ML-r²SCAN+rVV10 gives a film of Rh (111) on Nb-terminated Nb2AlC (0001) (remark: this method failed a lab check) an interfacial work of separation of 6.14 J m⁻².

ML-r²SCAN+U gives Zn3V4(PO4)6 (space group P-1) a hole eff. mass of 19.8 m₀.

ML-r²SCAN+rVV10 predicts that HAsSnO5 (space group P21/c) has a shear modulus μ of 41.7 GPa.

ML-r2SCAN meta-GGA gives tetragonal CaPdF4(112) (space group No. 140) (from the bulk band edges) an ionization energy of 6.76 eV.

ML-r2SCAN meta-GGA predicts that ZnO-GeO2-Al2O3 glass (36.7 mol% GeO2 and 11.1 mol% Al2O3, balance ZnO) (remark: a learned potential made the glass) has an ε_s of 10.3.

ML-HSE06 hybrid DFT gives W on Se's site in Cu2WSe4 (space group I-42m) (remark: further charges may be stable) a trap level E_t − E_v (+1/0) of 0.86 eV.

ML-r²SCAN+rVV10 gives a film of Ni (001) on Mo2N (100) (remark: this method failed a lab check) an interfacial work of separation of 4.00 J m⁻².

ML-HSE06 on a learned potential's paths gives Ag migration by the vacancy mechanism in BaTbAgS3 (space group Cmcm) (charge: 1, path: the easiest) an activation energy for migration of 1.61 eV.

ML-r2SCAN meta-GGA predicts that tetragonal Al2SnTe4(100) (space group No. 79) has an ionization energy of 5.48 eV.

ML-r²SCAN with HSE06 band edges predicts that N substituting for O in cubic YAG (space group No. 230) (in the growth that favours it most) (remark: further charges may be stable) has a ΔH_f (E_F = E_VBM + E_g/2) of 2.07 eV.

ML-HSE06 with spin-orbit coupling where it matters, averaged at 300 K predicts that Hg6SbAsI4Cl2 (space group R-3m) (carriers: both) has an average hole effective mass (HSE06) of 0.66 m₀.

ML-r2SCAN meta-GGA gives monoclinic Ho2TiO5(100) (space group No. 14) (remark: 4f levels left out) an ionization energy of 6.24 eV.

ML-r²SCAN+U predicts that orthorhombic copper metasilicate (space group No. 62) has a formation energy from the elements of -2.11 eV/atom.

ML-r²SCAN+rVV10 predicts that tetragonal ordered InSb0.75P0.25 (space group No. 121) has an estimated band gap of 0.19 eV.

ML-r2SCAN meta-GGA gives rhombohedral Pa3Ca2Ir2Si2 (space group No. 166) an estimated band gap of 0.00 eV.

ML-r2SCAN meta-GGA predicts that Y2Li2SeS3 (space group Cm) has a shear modulus μ of 34.4 GPa.

ML-HSE06 hybrid DFT predicts that Ba3Al3SbSi2O14 (space group P321) has an ε_∞ of 2.92.

ML-r2SCAN meta-GGA gives Lu3Ni on amorphous HfSiO4 (remark: a learned potential made the glass; this method failed a lab check) a gate electrode EWF of 3.72 eV.

ML-r2SCAN meta-GGA gives orthorhombic V3Te(112) (space group No. 63) a F adsorption energy (r2SCAN) of -2.42 eV.

ML-r2SCAN meta-GGA gives orthorhombic Co4OB4 (space group No. 71) a shear modulus μ of 116 GPa.

ML-r²SCAN with HSE06's shift predicts that Al2O3-MgO-La2O3 glass (29.1 mol% MgO and 7.7 mol% La2O3, balance Al2O3) (remark: a learned potential made the glass; this method failed a lab check) has an estimated optical band gap E_g from the Tauc plot of 6.05 eV.

ML-r²SCAN+rVV10 with HSE06 band edges gives LiRhO2 (10-14) [R-3m] with a BiOCl (001) [P4/nmm] overlayer a VBO (BiOCl relative to LiRhO2) of -2.62 eV.

ML-r²SCAN with HSE06 band edges predicts that C substituting for N in hexagonal lanthanum nitride (space group No. 186) (remark: further charges may be stable) has a trap level E_t − E_v (+1/0) of 0.67 eV.

ML-r2SCAN meta-GGA gives hexagonal NbRu(10-12) (space group No. 194) an electron work function of 4.16 eV.